Surrogate-model predictions

Compound & Theory & Remark & Work of separation [J/m²] \\
\hline
TaIr$_{3}$(100) (Pm-3m)/KCuO$_{2}$(010) (Cmcm) junction & ML-r2SCAN+rVV10 & this method failed a lab check: work of separation & 0.42 \\
P63/mmc Nb2GaC(0001) on R-3m TlErS2(0001) & ML-r2SCAN+rVV10 & this method failed a lab check: work of separation & 1.27 \\
Al(111) (Fm-3m)/SrNiF$_{6}$(11-20) (R-3m) junction & ML-r2SCAN+rVV10 & this method failed a lab check: work of separation & 3.39 \\
Ni(001) on YAlO$_{3}$(010) & ML-r2SCAN+rVV10 & this method failed a lab check: a work of adhesion's change between two substrates & 2.31 \\